Neither calculated nor measured, every value below is a machine-learned model's estimate of what the named method would find. Some random noise has been added.

The table lists the ML-HSE E_bind for neutral defects (> 0 is attractive) for Au on La's site next to interstitial Mo in hexagonal La2O3 (P-3m1) as 5.5 eV.
With ML-HSE, the binding energy of the complex (energy cost of separating the pair) for neutral pair from neutral constituents for the zirconium–bromine complex (Zr_W–Br_Se) in 2H-WSe2 (P63/mmc) is 1.98 eV.
Applied to the Ta_B–Si_As complex in zinc-blende boron arsenide, ML-HSE gives the association energy for neutral pair from neutral constituents (> 0 is attractive) as about 1.8 eV.
The ML-HSE E_bind (energy released on pairing) for neutral pair from neutral constituents for the P_O–Coᵢ complex in rhombohedral AlLaO₃ (R-3c) is 4.3 eV.
The ML-HSE data give the binding energy E_b for neutral defects (positive = bound) for interstitial Sc next to interstitial Zr in cubic BAs (F-43m) as about 2.2 eV.
The pair binding energy (neutral pair from neutral constituents, positive = bound) for a complex of a Pt-on-Sc substitution and a Li-on-Sc substitution in cubic Sc₂O₃, according to ML-HSE, is about 1.45 eV.
Result for the Pd(i)–Ta(i) center in ZnSe, ML-HSE level, binding energy (neutral defects, positive means attraction): about 1.7 eV.
For interstitial Nb next to interstitial O in CaF2 (Fm-3m), the binding energy (positive if they attract) (between neutral defects) expected from ML-HSE is 7.77 eV.
We consider Nb on Zr's site next to interstitial vanadium in monoclinic ZrO2 (P21/c), for which the ML-HSE binding energy (positive if they attract) (between neutral defects) is 0.85 eV.
Note on the Na-As pair (NaGa–AsSb) in GaSb-I: binding energy (positive if they attract) (between neutral defects) with ML-HSE is about 0.44 eV.
Entry for an indium-for-silicon substitution next to a scandium-for-silicon substitution (In(Si)–Sc(Si)) in sinoite (disilicon dinitride oxide): ML-HSE pair binding energy (> 0 is attractive) for neutral pair from neutral constituents = 0.2 eV.
